Ni4TiCaSb2 [P-6m2]; ML-r2SCAN; unscreened Drude plasma energy 3.17 eV
RhPSe [P213], Vac(P); ML-DD-RSH-CAM (remark: further charges may be stable); (0/-1) defect level below the bottom of the conduction band 0.78 eV
Pt5Al2TaZr [P4mm]; ML-r2SCAN; elastic tensor component C11 315 GPa
VGeNO3 [P-3]; ML-r²SCAN shifted to the HSE06 gap; optical birefringence at 589 nm 0.119
Co3CsS2 [P-3m1]; ML-r²SCAN+rVV10 and r²SCAN; Eb (electron polaron) 15 meV
TiMgGe2O7 [Cmcm]; ML-r2SCAN; Frohlich coupling strength for holes 4.1
Co-B-Fe-Ta glass (15 at.% B, 14 at.% Fe and 9 at.% Ta, balance Co); ML-r2SCAN (remark: a learned potential made the glass); CN_avg 12.3
cubic CdSe(110)/CaCd2P2(0001); ML-r²SCAN+rVV10; interface dipole potential 0.97 eV
Pt4Ir4NiLa3Ca4 [C2]; ML-r2SCAN; cohesive energy with SOC 5.18 eV/atom
GaHf5Ca2 [C2/m]; ML-r2SCAN; largest principal plasma frequency 2.75 eV
CdAl4P4S [I-4]; ML-r2SCAN; atomisation energy per atom 3.89 eV/atom
Ag5VO4Te [P4/nmm]; ML-r2SCAN; maximum phonon frequency 882 cm^-1
VLi3Se2S2 [Cmm2]; ML-r2SCAN; Froehlich coupling parameter of the electron polaron 1.84
Sr3LaInSn2O10 [P1]; ML-r2SCAN; valence-band density-of-states effective mass 3.87 m0
C8H10Cl2MnN4O2 [C2/c]; ML-r²SCAN+rVV10; Debye temperature from the mean phonon frequency 2010 K
InZnAu4La2 [P4/mmm]; ML-r2SCAN; minimum unscreened ħω_p over polarizations 5.04 eV
SnBiAsO6 [P312]; ML-r²SCAN shifted to the HSE06 gap; long-wavelength index of refraction 2.12
In4Rh2Ti5 [Pbam], Vac(Ti)^{×}; ML-r2SCAN; net moment change per monovacancy (ΔM_vac) 0.769 μ_B
Pt2VTa5 [P-4m2]; ML-r2SCAN; elastic tensor component C12 116 GPa
RhSrIO6 [R-3]; ML-r²SCAN shifted to the HSE06 gap; RI at 589 nm (polarization ⊥ c) 2.13
Cs2O (cesium monoxide) [Pnma]; ML-r²SCAN+rVV10; maximum ωLO(Γ) 330 cm^-1
SnTl4Hf2F16 [P-3m1]; ML-r2SCAN; electronic part of the polarisability (αel) 35.0 Å³ per formula unit
YbSr2 [P63/mmc]; ML-r2SCAN; energy of the lowest-lying plasmon 5.4 eV
PdIrAl3 [P3m1]; ML-r2SCAN; imaginary part of the dielectric function at 633 nm 12.4
AlBa2Si2O7(001) surface [P-421m], from the bulk band edges; ML-HSE06; CBM depth below vacuum -0.21 eV
AgLa3GeS7(10-10) surface [P63]; ML-r2SCAN; energy of occupied surface states above the valence band maximum 0.226 eV
In3Ir2Ca2 [C2/m]; ML-r2SCAN (remark: probably metallic, and in good metals electrons carry most of the heat); theoretical minimum κL 0.543 W/mK
Mg5Zr4 [R-3m]; ML-r2SCAN; imaginary part of the dielectric function at 633 nm 25.3
AlPuBa2S5(100) surface [Cmc21]; ML-r²SCAN+rVV10; energy of occupied surface states above the valence band maximum 0.185 eV
In5Sn [Cmmm]; ML-r2SCAN; D_calc 7.22 g/cm^3
CoCuRb2F6 [P4/mmm]; ML-r²SCAN+U; absorption cross section per unit volume of a small sphere in water from 400 to 700 nm 2.79 μm²/μm³
CaK2F4 [Cmce]; ML-r2SCAN; transverse speed of sound 2.73 km/s